Surrogate-model predictions

When an As–O defect pair (As_N–Oᵢ) in wurtzite GaN is calculated with ML-DFT-HSE06 (remark: shallow levels aren't counted), the (+2/+1) thermodynamic transition level above the valence band edge is 0.79 eV.